Estimates from a network trained on simulations for known or invented materials

crystal  symmetry  case  theory  remark  result
perovskite KMgH3(110)/orthorhombic Ca2SnO4(010) interface  -  -  ML-r2SCAN+rVV10 with HSE06 band edges  -  valence band offset ΔEv (positive if lower in Ca2SnO4) 1.27 eV
orthorhombic InBr(010) on a rhombohedral SrNiF6(11-20) substrate  -  -  ML-r2SCAN+rVV10  this method failed a lab check  ideal work of separation (W_sep) 0.92 J/m^2
cubic ScPt3(100) on a cubic BaSnO3(100) substrate  -  -  ML-r2SCAN+rVV10  this method failed a lab check  ideal work of separation (W_sep) 2.90 J/m^2
Sr8MgBi3As3  P42mc  -  ML-r2SCAN and r2SCAN+rVV10  -  εs 17.4
SiO2/HfO2 (amorphous, oxide dipole layer with Lu/Yb = 50/50)  -  -  ML-r2SCAN meta-GGA  a learned potential made the glass; this method failed a lab check; the HfO2 is largely crystalline  threshold voltage shift ΔVth -0.262 V
RuGa3  No. 176  -  ML-r2SCAN meta-GGA  -  shear modulus 63 GPa
AgRhGeS4  No. 74  -  ML-HSEsol  -  εs 12.4
face-centered cubic Rh  -  isolated Sn solute atom  ML-r2SCAN meta-GGA  -  enthalpy of solution from the pure element -0.70 eV
Ca6HfSi2Sn2O16  No. 225  -  ML-r2SCAN meta-GGA  -  formation energy from the elements -2.99 eV/atom
RhSb2  Pa-3  neutral Rh vacancy, Rh-rich  ML-r2SCAN meta-GGA  -  E_form 2.35 eV
Ca4CuP3  P63/mmc  -  ML-HSE06 hybrid DFT  -  predicted band gap 1.09 eV
Li21Al7ZnSb16  No. 64  V_Sb center  ML-HSE06 hybrid DFT  further charges may be stable  trap level Et − Ev (0/1-) 0.80 eV
interface of LaAl0.5In0.5O3 with Ba0.5Pb0.5TiO3 grown on Sr0.5Pb0.5Hf0.5Sn0.5O3(001)  -  -  an ML model of a dielectric-dependent hybrid+SOC  this method failed a lab check  conduction band offset ΔEc (positive if lower in LaAl0.5In0.5O3) -2.66 eV
Cu(110) contact to ML WS2  -  -  ML-r2SCAN+rVV10 with HSE06 band edges  this method failed a lab check  n-type Schottky barrier 0.56 eV
Ca2Hf3O8  No. 14  -  ML-r2SCAN meta-GGA  -  εs 15.8
BaYNaSe3  Cmcm  Se vacancy, in the growth that favours it most  ML-r2SCAN+rVV10 with HSE06 band edges  further charges may be stable  formation energy for EF in the middle of the band gap -0.13 eV
TiSiAl2(212)  No. 123  -  ML-r2SCAN meta-GGA  -  work function 4.20 eV
Y8ThN6  No. 148  -  ML-r2SCAN meta-GGA  -  electron-phonon resistivity at 300 K 31.6 μΩ-cm
interface of GaAsSb (Sb content 18.75%) with ZnSTe (Te content 62.5%) grown on GaAs(001)  -  -  ML-HSE06+SOC  this method failed a lab check  valence band offset ΔEv (positive if lower in ZnS0.375Te0.625) 0.44 eV
AgSn2SeS3(0001)  No. 166  -  ML-RPBE  -  COOH adsorption energy (RPBE) 0.31 eV
AgRhSe2  R3m  Ag vacancy, in the growth that favours it most  ML-r2SCAN with HSE06 band edges  further charges may be stable  formation energy for EF in the middle of the band gap 0.10 eV
Zr7Ti30Ni2SnRu35  P-62m  Zr migration by the vacancy mechanism, path: the easiest  ML-r2SCAN on a learned potential's paths  -  activation barrier for hopping 2.41 eV
Pt7Mn  No. 225  -  ML-r2SCAN meta-GGA  -  electron-phonon resistivity at 300 K 12.3 μΩ-cm
Al-terminated Ti3AlC2(0001) with a Rh(111) overlayer  -  -  ML-r2SCAN+rVV10  this method failed a lab check  separation work 4.93 J/m^2